Learned estimates of DFT results for real and hypothetical materials (not first-principles results).

At the ML-r²SCAN+rVV10 level, RuAl(110) on YVO4(110) (zircon structure) (remark: this method failed a lab check) shows a separation work of 1.10 J/m².

At the ML-r²SCAN+rVV10 level, Sn(100) on Si3N4(10−10) (β-silicon nitride structure) (remark: this method failed a lab check) shows a separation work of 1.37 J/m².

At the ML-r²SCAN+rVV10 level, the interface between osmium(0001) and diplatinum silicide (112) (ThH2 type) (remark: this method failed a lab check) shows a separation work of 4.04 J/m².

At the ML-r²SCAN+rVV10 level, the interface between tin(100) and sodium fluoride (110) (rock salt type) (remark: this method failed a lab check) shows a separation work of 0.36 J/m².

According to ML-r²SCAN+rVV10, the interface between copper(001) and dimolybdenum carbide (110) (ζ-Fe2N type) (remark: this method failed a lab check) has a separation work of 3.47 J/m².

According to ML-r²SCAN+rVV10, the interface between rhodium(111) and lead tungstate (001) (scheelite type) (remark: this method failed a lab check) has a separation work of 0.98 J/m².

According to ML-r²SCAN+rVV10, the interface between niobium(110) and diplatinum silicide (100) (ThH2 type) (remark: this method failed a lab check) has a separation work of 4.21 J/m².

According to ML-r²SCAN+rVV10, the interface between palladium(111) and zinc aluminate (001) (spinel type) (remark: this method failed a lab check) has a separation work of 1.12 J/m².

According to ML-r²SCAN+rVV10, the interface between scandium(0001) and B-terminated zirconium diboride (0001) (aluminium diboride type) (remark: this method failed a lab check) has a separation work of 6.08 J/m².

At the ML-r²SCAN+rVV10 level, the interface between zinc(0001) and nickel germanide (011) (MnP type) (remark: this method failed a lab check) shows a separation work of 1.55 J/m².

According to ML-r²SCAN+rVV10, Ni(111) on VB(101) (CrB structure) (remark: this method failed a lab check) has a separation work of 4.60 J/m².

At the ML-r²SCAN+rVV10 level, Cu3Au(111) on Hf-ended SrHfO3(101) (orthorhombic perovskite structure) (remark: this method failed a lab check) shows a separation work of 1.21 J/m².